Compound & Symmetry & System & Method & Remark & VBM depth below vacuum [eV] \\
\hline
trigonal Cs24 O48 Pr7 Sb16 Y1(11$\bar{2}$0) & P$\bar{3}$m1 & from the bulk band edges & ML-HSE06 & 4f levels left out & 4.2 \\
monoclinic Ba5 O11 Ta2(1 1 $\bar{1}$) & C2/c & from the bulk band edges & ML-r2SCAN & - & 3.6 \\
orthorhombic Mg1 O5 Si2(0 0 1) & Pnna & from the bulk band edges & ML-HSE06 & - & 8.6 \\
monoclinic Ag1 Ba2 I1 O6(1 1 $\bar{2}$) & C2/m & from the bulk band edges & ML-r2SCAN & - & 5.4 \\
trigonal BaAl$_2$Si$_2$O$_8$ (barium aluminosilicate) & P$\bar{3}$ & (10$\bar{1}$0) face, from the bulk band edges & ML-HSE06 & - & 8.9 \\
NaNbO3 & R-3 & (10-17) surface, from the bulk band edges & ML-HSE06 & - & 7.9 \\
orthorhombic Na1 Pa1 Pt1 S3(1 1 2) & Cmcm & from the bulk band edges & ML-HSE06 & - & 5.3 \\
cobalt triantimonide skutterudite(1 1 0) & - & from the bulk band edges & ML-HSE06 & - & 4.6 \\
monoclinic Co2 H4 Mo3 O22 W3 Zn6(0 1 0) & C2/c & from the bulk band edges & ML-HSE06 & - & 5.6 \\
Ti2Te12P2W2S3 & P-1 & (012) surface, from the bulk band edges & ML-r2SCAN+rVV10 & - & 5.1 \\
Cs2Sr2In3AgPbF18 & C2/m & (110) surface, from the bulk band edges & ML-HSE06 & - & 6.6 \\
cubic Al5 Au1 S8(1 1 0) & F$\bar{4}$3m & from the bulk band edges & ML-r2SCAN+rVV10 & - & 5.6 \\
monoclinic Ag2 B2 S3 Se1(3 0 $\bar{1}$) & C2 & from the bulk band edges & ML-HSE06 & - & 6.1 \\
tetragonal Ba1 K2 Nb2 O7(3 2 1) & I4/mmm & from the bulk band edges & ML-HSE06 & - & 5.9 \\
KCuO2 & I41/amd & (110) surface, from the bulk band edges & ML-r2SCAN & - & 4.4 \\
ZnSc2VO6 & P1 & (001) surface, from the bulk band edges & ML-HSE06 & - & 6.1 \\
rhombohedral F1 Tb1 Te1(0001) & R$\bar{3}$m & from the bulk band edges & ML-HSE06 & 4f levels left out & 5.2 \\
orthorhombic Ca1 F12 Mn1 Sm1 Sr1(1 0 0) & Pnma & from the bulk band edges & ML-HSE06 & 4f levels left out & 9.8 \\
monoclinic Ba1 Se4 Sn1 Zn1(0 1 0) & Cc & from the bulk band edges & ML-r2SCAN+rVV10 & - & 5.8 \\
tetragonal Al4 Ba1 O12 Sb2(3 1 0) & I4/m & from the bulk band edges & ML-HSE06 & - & 8.1 \\
monoclinic Er2 O5 Po1(0 1 0) & P2$_1$/c & from the bulk band edges & ML-HSE06 & 4f levels left out & 6.6 \\
rhombohedral B6 Ba2 O12 Sr1(11$\bar{2}$0) & R$\bar{3}$c & from the bulk band edges & ML-r2SCAN & - & 6.2 \\
triclinic Gd8 O36 Yb4 Zr9($\bar{1}$ 1 2) & P$\bar{1}$ & from the bulk band edges & ML-r2SCAN & - & 6.1 \\
monoclinic C$_4$H$_4$ICsN$_2$O$_3$(0 0 1) & P2$_1$/c & from the bulk band edges & ML-r2SCAN+rVV10 & - & 5.8 \\